# Machine-learning estimates for possibly hypothetical materials (not simulated directly)

With ML-r2SCAN, we obtain for Ca4Ta2Cr3Ga2Si7 in P63/mmc, #194 a width of hyperbolic range of 0.000 eV.
With ML-r2SCAN, we obtain for PtScNi2Hf in Imm2 a width of hyperbolic range of 0.000 eV.